Wherever a method is named below, the value is a machine-learned estimate of what it would give, not a calculation or measurement. Some random noise has been added.

Our estimated r²SCAN+rVV10 estimate of the relaxed work of adhesion for Sn(100) on OsB2(210) (ruthenium diboride type) with 2.5e14 atoms/cm² of oxygen between them (remark: this method has passed no lab check, and failed one on pairs that react) is about 1.41 J/m².
The estimated r²SCAN+rVV10 value of the relaxed work of adhesion for Au(001) on HfGeO4(001) (scheelite type) with sulfur at a dose of 5.1e14 cm^-2 trapped beneath the film (remark: this method failed a lab check: a work of adhesion's change between two substrates) is 0.4 J/m².
[estimated r2SCAN] The relaxed work of adhesion for Cu(111) on Ta-terminated Ta2N(0001) (ε-Fe2N type) with a sheet density of 1.1e15 oxygen atoms per cm² where the two meet (remark: not checked against measurements) is 0.52 J/m².
Density functional theory with estimated r²SCAN+rVV10 puts the relaxed separation energy per unit area for the Pt(001)/Hf-terminated SrHfO3(010) (orthorhombic perovskite type) interface after the addition of fluorine at 10.5 atoms per nm² (remark: this method failed a lab check: a work of adhesion's change between two substrates) at 1.87 J/m².
Based on estimated r²SCAN+rVV10, the work of separation (relaxed, with the impurity staying on whichever surface gives the lower energy) for the Ag(111)/ZrN(001) (rock salt type) interface after the addition of 1.4e15 atoms/cm² of nitrogen (remark: this method has passed no lab check, and failed one on pairs that react) is estimated at about 0.9 J/m².
Evaluating the relaxed separation work (lower of the values for leaving the impurity on the film or on the substrate) for the NiAl(110)-on-HfO2(111) (baddeleyite structure) interface carrying sulfur at 6.8 atoms per nm² (remark: not checked against measurements) with estimated r2SCAN gives 0.5 J/m².
What does estimated r2SCAN give for the film-substrate work of separation (including relaxation, with the impurity remaining on the surface where it is more stable) of Au(111) on KCl(001) (rock salt type) with sulfur at a dose of 4.3e14 cm^-2 where the two meet (remark: not checked against measurements)? 0.1 J/m².
This section concerns Cd(0001) on B-terminated HfB2(0001) (aluminium diboride type) with oxygen at an areal density of 3.9 nm^-2 between them (remark: not checked against measurements), whose film-substrate work of separation (including relaxation, with the impurity remaining on the surface where it is more stable) in estimated r2SCAN is 1.1 J/m².
The work of separation (relaxed separated slabs minus the joined interface, per unit area, with the impurity on its preferred side) for Pd(111) deposited over 13.2 atoms/nm² of boron on ZrO2(111) (baddeleyite structure) (remark: not checked against measurements), according to estimated r2SCAN, is 1.11 J/m².
Estimated r²SCAN+rVV10 predicts the relaxed separation energy per unit area for NiAl(110) on VB(101) (CrB type) with a sheet density of 1.0e15 boron atoms per cm² between them (remark: this method has passed no lab check, and failed one on pairs that react) to be 3.5 J/m².
Note that the estimated r2SCAN relaxed film-substrate work of separation for the Au(001)-on-TiN(001) (rock salt type) interface carrying fluorine at an areal density of 6.2 nm^-2 (remark: not checked against measurements) is 0.04 J/m².
Method: estimated r²SCAN+rVV10; property: impurity-modified work of separation; structure: La(111) on Ti2N(101) (anti-rutile type) with 5.3 atoms of fluorine per square nanometre trapped beneath the film (remark: this method has passed no lab check, and failed one on pairs that react); value: about 2.0 J/m².
Next is In2O3(110) (bixbyite structure) coated with Rh(001), with chlorine at 3/4 monolayer coverage at the boundary (remark: this method failed a lab check: a work of adhesion's change between two substrates), where estimated r²SCAN+rVV10 puts the separation energy per unit area (after relaxation, impurity kept on the side that minimizes the energy) at about 0.54 J/m².
